{"compound": "Mg6Pd5Bi", "space_group": "Immm", "method": "ML-DFT-r2SCAN", "Poisson's ratio": 0.380}
{"compound": "SrAu4P2", "space_group": "Cmcm", "method": "ML-DFT-r2SCAN", "Poisson's ratio": 0.384}
{"compound": "MgGa5", "space_group": "Cmmm", "method": "ML-DFT-r2SCAN", "Poisson's ratio": 0.419}
{"compound": "MnIr3Al2", "space_group": "P-3m1", "method": "ML-DFT-r2SCAN", "Poisson's ratio": 0.276}
{"compound": "TiIn3TePd5", "space_group": "I-42m", "method": "ML-DFT-r2SCAN", "Poisson's ratio": 0.368}
{"compound": "GdLaO3", "space_group": "C2/c", "method": "ML-DFT-r2SCAN", "Poisson's ratio": 0.326}
{"compound": "Rh3GeAl4", "space_group": "R3", "method": "ML-DFT-r2SCAN", "Poisson's ratio": 0.302}
{"compound": "Ta4Nb3Be", "space_group": "P4/mmm", "method": "ML-DFT-r2SCAN", "Poisson's ratio": 0.378}
{"compound": "HfRhAs", "space_group": "F-43m", "method": "ML-DFT-r2SCAN", "Poisson's ratio": 0.325}
{"compound": "zinc rhodium oxide", "space_group": "P-1", "method": "ML-DFT-r2SCAN", "Poisson's ratio": 0.358}
{"compound": "Sr2AuZn4Ge3", "space_group": "P6/mmm", "method": "ML-DFT-r2SCAN", "Poisson's ratio": 0.294}
{"compound": "Y6MgAl6ZnW6", "space_group": "Pmmm", "method": "ML-DFT-r2SCAN", "Poisson's ratio": 0.260}
{"compound": "dicalcium ruthenate", "space_group": "I4_1/acd", "method": "ML-DFT-r2SCAN", "Poisson's ratio": 0.322}
{"compound": "Cu3Pd2Au4", "space_group": "C2/m", "method": "ML-DFT-r2SCAN", "Poisson's ratio": 0.389}
{"compound": "Sr2Pd4BiSn3", "space_group": "Cmcm", "method": "ML-DFT-r2SCAN", "Poisson's ratio": 0.386}
{"compound": "AuPt3Al5", "space_group": "Cmcm", "method": "ML-DFT-r2SCAN", "Poisson's ratio": 0.364}
{"compound": "SrZn6Bi", "space_group": "P4/mmm", "method": "ML-DFT-r2SCAN", "Poisson's ratio": 0.353}
{"compound": "BaLa5Bi6", "space_group": "C2/m", "method": "ML-r²SCAN+rVV10", "Poisson's ratio": 0.299}
{"compound": "Ti4SnC3", "space_group": "P6_3/mmc", "method": "ML-DFT-r2SCAN", "Poisson's ratio": 0.202}
{"compound": "NaEuAs", "space_group": "Pnma", "method": "ML-DFT-r2SCAN", "Poisson's ratio": 0.224}
{"compound": "Y3RhPd3Si2", "space_group": "P-62m", "method": "ML-DFT-r2SCAN", "Poisson's ratio": 0.321}
{"compound": "C24H32VN8O4", "space_group": "P-1", "method": "ML-r²SCAN+rVV10", "Poisson's ratio": 0.308}
{"compound": "Pd4H12RhN10O2", "space_group": "P2_1/c", "method": "ML-r²SCAN+rVV10", "Poisson's ratio": 0.316}
{"compound": "AuMn3Se4", "space_group": "Pm-3m", "method": "ML-DFT-r2SCAN", "Poisson's ratio": 0.316}
{"compound": "HfTaIn", "space_group": "Fmmm", "method": "ML-DFT-r2SCAN", "Poisson's ratio": 0.285}
{"compound": "Hf2Bi8Mo7Se14S17", "space_group": "C2/c", "method": "ML-r²SCAN+rVV10", "Poisson's ratio": 0.251}
{"compound": "Ru6Al5P", "space_group": "Immm", "method": "ML-DFT-r2SCAN", "Poisson's ratio": 0.273}
{"compound": "Rb3Bi2Cl9", "space_group": "P-3m1", "method": "ML-r²SCAN+rVV10", "Poisson's ratio": 0.300}
{"compound": "Mg2NiP2", "space_group": "C2/m", "method": "ML-DFT-r2SCAN", "Poisson's ratio": 0.312}
{"compound": "Rb2TeS", "space_group": "R3m", "method": "ML-r²SCAN+rVV10", "Poisson's ratio": 0.309}
{"compound": "YMgPt", "space_group": "C2/m", "method": "ML-DFT-r2SCAN", "Poisson's ratio": 0.350}
{"compound": "Ra9Hg2Se9", "space_group": "I4/mmm", "method": "ML-r²SCAN+rVV10", "Poisson's ratio": 0.276}